Machine-learning estimates, not calculations

Calculations on the B_Hf-O_i pair in monoclinic HfO2 with surrogate HSE06 (remark: shallow levels aren't counted) yield a ε(-1/-3) above the valence band maximum of 2.66 eV.

Calculations on As at an O site paired with S at an O site in A-type La2O3 with ML-estimated HSE06 yield a fixed-charge binding energy (q = +8) of -0.45 eV.

Calculations on the nearest-neighbour pair of one W atom in place of a host Al atom and the Ti-on-Al substitution in α-Al2O3 (space group R-3c) with ML-predicted HSE06 (remark: shallow levels aren't counted) yield a thermodynamic charge transition level (0/-1) from the valence band of 5.99 eV.

Calculations on an empty P lattice site with an interstitial F atom as its nearest neighbour in zinc-blende InP with ML-predicted HSE06 yield a pair binding energy (v_P(+1) + F_i(-1) → v_P–F_i(0)) of 1.36 eV.

With surrogate HSE06, we obtain for Se on Si's site next to interstitial Co in 4H-SiC a binding energy of the complex formed via Se_Si(+2) + Co_i(+1) → Se_Si–Co_i(+3) of -1.08 eV.

With ML-estimated HSE06, we obtain for the C_i defect next to substitutional P on the Si site in c-Si (remark: shallow levels aren't counted) a thermodynamic +1/0 level above the valence band of 0.57 eV.

With estimated HSE06, we obtain for one N atom in an interstitial position directly beside Be at an interstitial site in alpha-quartz SiO2 (space group P3221) (remark: shallow levels aren't counted) a position of the +1/-1 level above the VBM of 6.62 eV.

With ML-r2SCAN, we obtain for substitutional C on the As sublattice diffusing with a As vacancy [-2] in zinc-blende GaAs a long-range migration barrier of 2.55 eV.

Calculations on Al on Cd's site next to Sb on Cd's site in zinc-blende CdTe (space group F-43m) with ML-predicted HSE06 yield a complex binding energy, Al_Cd(+1) + Sb_Cd(+1) → Al_Cd–Sb_Cd(+2) of -0.15 eV.

With estimated HSE, we obtain for Mn on Si's site next to interstitial vanadium (V, which isn't a vacancy) in zinc-blende SiGe (space group F-43m) (an ordered alloy) a binding energy (Fermi energy at the valence band edge, energy cost of separating the pair) of 0.64 eV.

Calculations on mobile interstitial Hf with charge +4 in LaAlO3 (rhombohedral) with ML-predicted r2SCAN yield a migration barrier of 2.33 eV.

With ML-estimated HSE06, we obtain for Cl at an O site next to a Mn interstitial in Cu2O (space group Pn-3m) (remark: shallow levels aren't counted) a 0/-1 level relative to the VBM of 1.97 eV.